Estimated by a model fitted to DFT

ML-predicted HSE run on zircon-type HfSiO4, Nb_Hf-Be_Hf finished: pair binding energy (positive means attraction) for E_F at the VBM = -0.25 eV
surrogate HSE run on 4H-SiC in P6_3mc, no. 186, P_C-Nb_Si finished: pair binding energy (positive means attraction) for neutral defects = 1.69 eV
ML-predicted HSE run on GaAs, O_i-F_i finished: pair binding energy (positive means attraction) for (F_i–O_i)⁺ from F_i⁺ + O_i⁰ = 0.43 eV
ML-estimated HSE run on 2H-MoS2 in P6_3/mmc, no. 194, La_Mo-As_S finished: pair binding energy (positive means attraction) for (As_S–La_Mo)⁺ from As_S⁰ + La_Mo⁺ = 0.8 eV
ML-HSE run on ZrHfO4 in Pc, no. 7, V_O-Sb_Zr, ordered alloy finished: pair binding energy (positive means attraction) for (Sb_Zr–V_O)⁺ from Sb_Zr⁺ + V_O⁰ = 1.66 eV
ML-predicted HSE run on monoclinic ZrO2 in P2_1/c, no. 14, W_Zr-La_Zr finished: pair binding energy (positive means attraction) for (La_Zr–W_Zr)²⁻ from La_Zr⁻ + W_Zr⁻ = 0.01 eV
ML-HSE run on c-BN, N_i-Mn_i finished: pair binding energy (positive means attraction) for E_F at the CBM = 1.43 eV
surrogate HSE run on GaN, Cu_Ga-Be_Ga finished: pair binding energy (positive means attraction) for (Be_Ga–Cu_Ga)⁰ from Be_Ga⁰ + Cu_Ga⁰ = 0.47 eV